amorphous In69Zr17Y14 oxynitride with 39% N by ML-r2SCAN with HSE06's shift (remark: a learned potential made the glass; this method failed a lab check) -> estimated E<sub>Tauc</sub> 2.2 eV
a-Sb<sub>25</sub>Te<sub>36</sub>Se<sub>15</sub>S<sub>24</sub> (at.%) by ML-r2SCAN with HSE06's shift (remark: a learned potential made the glass; this method failed a lab check) -> estimated E<sub>Tauc</sub> 0.8 eV
a-ZrO<sub>2</sub>–TiO<sub>2</sub>–Ta<sub>2</sub>O<sub>5</sub> (53.1 mol% ZrO<sub>2</sub>, 33.9 mol% TiO<sub>2</sub>, 13 mol% Ta<sub>2</sub>O<sub>5</sub>) by ML-r2SCAN with HSE06's shift (remark: a learned potential made the glass; this method failed a lab check) -> estimated E<sub>Tauc</sub> 4.4 eV
a-La<sub>2</sub>O<sub>3</sub>–HfO<sub>2</sub>–Bi<sub>2</sub>O<sub>3</sub> (32.8 mol% La<sub>2</sub>O<sub>3</sub>, 50.7 mol% HfO<sub>2</sub>, 16.4 mol% Bi<sub>2</sub>O<sub>3</sub>) by ML-r2SCAN with HSE06's shift (remark: a learned potential made the glass; this method failed a lab check) -> estimated E<sub>Tauc</sub> 3.8 eV